Machine-learning estimates, not calculations

- 4H-SiC (space group P63mc), complex of a F_Si substitution and germanium in place of one silicon atom: ML-HSE06 (remark: shallow levels aren't counted) +2/+1 charge-state transition energy above the VBM 0.56 eV
- wurtzite BeO, Ni occupying one Be site immediately neighbouring substitutional Li on the Be site: estimated HSE06 (remark: shallow levels aren't counted) (+1/0) level measured from the valence band maximum 0.85 eV
- m-HfO2, Ta on the Hf sublattice with Li at an interstitial site as its nearest neighbour: surrogate HSE06 (remark: shallow levels aren't counted) +2/+1 level, VBM-referenced 4.24 eV
- diamond cubic Si (space group Fd-3m), Ag occupying one Si site directly beside a single Cr interstitial: ML-predicted HSE06 (remark: shallow levels aren't counted) transition level above valence band (0/-1) 0.89 eV